This document contains no calculations or measurements, only machine-learned estimates of what each named method would give. Some random noise has been added.

Note on a vacancy whose nearest neighbours include two N in diamond cubic Si (remark: all defects neutral): total cluster binding energy with ML-HSE06 is 4.83 eV.
If you need the binding energy (positive if they attract) (between neutral defects) for Cu on Ge's site next to interstitial Mo in diamond-cubic Ge (Fd-3m), ML-HSE06 gives about 1.73 eV.
If you need the interstitial binding energy (relative to the existing neutral cluster and a distant neutral interstitial, positive if bound) for the H interstitial bound to a monovacancy with four Te substituted in its first shell in silicon, ML-HSE06 gives about 0.55 eV.
Turning to a cluster of two Bi and one B substituted next to a vacancy in diamond cubic Si (Fd-3m), the ML-HSE06 total association energy (energy released when the vacancy and all dopants come together, all species neutral) amounts to 4.5 eV.
The predicted best-site segregation energy (interface minus semiconductor interior) for the a-Hf0.7Ga0.3O1.85/SiGe3(001) interface with an interstitial Au atom (remark: an idealized interface; a learned potential made the glass), using ML-r²SCAN, is about -0.48 eV.
If you need the relaxed adhesion energy (work per area to split the interface, minimized over which surface keeps the impurity) for the Rh(111)-on-LaAlO3(10-10) interface carrying 7.1e14 atoms/cm² of C (remark: this method failed a lab check: a work of adhesion's change between two substrates), ML-r²SCAN+rVV10 gives about 1.2 J/m^2.
Estimated binding energy (positive if they attract) (between neutral defects) for a Be–Sb defect pair (Be_Ce–Sb_O) in fluorite ceria (ML-HSE06): 5.70 eV.
We report the ML-HSE06 pairing energy for neutral pair from neutral constituents (positive if bound) for the V_Al-Mn_Al associate in zinc-blende AlAs as 0.5 eV.
ML-r²SCAN puts the segregation energy (minimum dopant energy over interface sites minus its energy within the semiconductor) for ZrW2 (relaxed from COD 1540828) on Si(100) with an extra Zr atom between lattice sites at the interface (remark: an idealized interface) at -3.19 eV.
In the case of the interface between Cr(110) and β-silicon nitride-type Si3N4(10-10) containing 1.2e15 H atoms per square centimetre (remark: this method failed its lab check), the relaxed separation work from ML-r²SCAN+rVV10 is 1.7 J/m^2.
As for the Sn(100)/AlF3(01-12) interface after the addition of a sheet density of 3.1e14 Ti atoms per cm² (remark: this method failed a lab check: a work of adhesion's change between two substrates), the relaxed separation work (lower of the values for leaving the impurity on the film or on the substrate) with ML-r²SCAN+rVV10 comes out at 0.75 J/m^2.
Turning to Cr on Si's site next to Cu on Ge's site in zinc-blende SiGe (F-43m, an ordered alloy), the ML-HSE06 binding energy E_b for neutral pair from neutral constituents (energy cost of separating the pair) amounts to about 0.5 eV.
For a system consisting of the (Moᵢ + F_O) complex in A-La₂O₃, the ML-HSE06 Eb (positive = bound) for neutral defects is 0.9 eV.
This section concerns Ta(110) deposited over 7.4e14 atoms/cm² of S on tetragonal zirconia-type HfO2(101) (remark: this method failed a lab check: a work of adhesion's change between two substrates), whose work of separation in ML-r²SCAN+rVV10 is 1.1 J/m^2.
The ML-r²SCAN+rVV10 functional places the work of separation (relaxed separated slabs minus the joined interface, per unit area, with the impurity on its preferred side) for Sc2O3(110) covered first with 5.9 atoms of H per square nanometre and then with Au(001) (remark: this method failed a lab check: a work of adhesion's change between two substrates) at about 1.0 J/m^2.
